TiMo2C2 (P-3m1), (0001) surface by ML-r²SCAN -> surface energy 2.76 J/m^2